* Sr2LaTaO6 (No. 225): ML-r²SCAN vibrational free energy (1000 K) -316 meV/atom
* SrPdTeO6 (No. 163): ML-r²SCAN vibrational free energy (1000 K) -206 meV/atom